Calculated results with some random noise added

When Fe interstitial in the 0 charge state in Si (diamond-cubic, unpaired electrons: 2) is calculated with approximate HSE06, the long-range migration barrier (in all three dimensions) is 0.76 eV.